Properties predicted by machine learning for possibly hypothetical materials.

Y3Zn2Ge (space group P4/mmm); ML-DFT (r2SCAN); Poisson's ratio σ 0.266
VTiTeP (space group P-3m1, trigonal); ML-DFT (r2SCAN); Poisson's ratio σ 0.217
KTiHfO₃Cl₃ (space group P2₁/c, monoclinic); ML-DFT (r2SCAN); Poisson's ratio σ 0.268
IrCuSr (space group C2/m, monoclinic); ML-DFT (r2SCAN); Poisson's ratio σ 0.311
InZnCu₆ (space group P4/mmm, tetragonal); ML-DFT (r2SCAN); Poisson's ratio σ 0.371
Ga₂Co₆Dy₃ (space group Im-3m, cubic); ML-DFT (r2SCAN); Poisson's ratio σ 0.318
PdScZn (space group P-62m, hexagonal); ML-DFT (r2SCAN); Poisson's ratio σ 0.405
NbGdNaKO₅ (space group P4/nmm, tetragonal); ML-DFT (r2SCAN); Poisson's ratio σ 0.291
Zn₃FeMg₂ (space group R-3m, rhombohedral); ML-DFT (r2SCAN); Poisson's ratio σ 0.232
Mn₃CoY (space group Pnma, orthorhombic); ML-DFT (r2SCAN); Poisson's ratio σ 0.231
Cu₂Pd₄Ni₃ (space group C2/m, monoclinic); ML-DFT (r2SCAN); Poisson's ratio σ 0.345
ordered BaGa₀.₅Al₃.₅ (space group P4mm, tetragonal); ML-DFT (r2SCAN); Poisson's ratio σ 0.208